Estimated by a model fitted to DFT

Task: estimate the ML-estimated HSE06 result for a single N atom replacing S directly beside the F interstitial in 2H-MoS2 [P63/mmc].
Answer: binding energy for E_F pinned at the conduction band's bottom -0.14 eV